Calculated results with some random noise added

TiO2 (space group I41/amd), interstitial Ar in the 0 charge state, anatase; approximate HSE06; migration barrier (in all three dimensions): 0.78 eV
ZrSiO4 (space group I41/amd), sulfur hopping via vacancies, zircon-type, on O's site, paired with a vacancy of O, charge +2; approximate HSE06; migration barrier (in all three dimensions): 2.78 eV